Estimates for ideal, clean interfaces

* Pm-3m LuMg(100) on Cmc21 Cs2Se3(010): ML-predicted r²SCAN+rVV10 (remark: this method failed a lab check: work of separation) work of separation 2.36 J m-2
* CuI (101̄0) (P6₃mc)/CaCd₂Sb₂ (101̄1) (P3̄m1) interface: ML-predicted r²SCAN+rVV10 work of separation 0.41 J m-2
* Na₂O (110) (Fm3̄m)/Sr₂B₂O₅ (001) (P2₁/c) interface: ML-predicted r²SCAN+rVV10 work of separation 1.53 J m-2
* Li₃As (101̄0) (P6₃/mmc)/SnS (100) (Pnma) interface: ML-predicted r²SCAN+rVV10 work of separation 0.47 J m-2
* TeO₂ (100) (P4₁2₁2)/BaTe₃ (100) (P4̄2₁m) interface: ML-predicted r²SCAN+rVV10 work of separation 0.29 J m-2
* NiGe (011) (Pnma)/SrPd₂ (111) (Fd3̄m) interface: ML-predicted r²SCAN+rVV10 work of separation 2.32 J m-2
* P4/mmm FePt(001) on P6/mmm YbSi2(11-20): ML-predicted r²SCAN+rVV10 work of separation 3.47 J m-2
* Hf₃Ge (100) (P4₂/n)/Pd (100) (Fm3̄m) interface: ML-predicted r²SCAN+rVV10 work of separation 5.15 J m-2